1. TlCuPS3 [No. 14]: ML-r2SCAN+rVV10 bulk modulus B0 26.4 GPa
2. 1L ZrNCl supported on ZrC(100): ML-r2SCAN+rVV10 with HSE06 band edges (remark: this method failed a lab check) Schottky barrier to the conduction band 0.05 eV